Surrogate-model predictions

Task: estimate the surrogate r²SCAN+rVV10 result for the Fm-3m Rh$_{2}$P(100)/P-3m1 BaMg$_{2}$As$_{2}$(0001) interface (remark: this method failed a lab check: work of separation).
Answer: work of separation 2.3 J/m²

Task: estimate the surrogate r²SCAN+rVV10 result for a film of CuPd(110) on Y-terminated YB$_{2}$(0001) (remark: this method has passed no lab check, and failed one on pairs that react).
Answer: work of separation 3.6 J/m²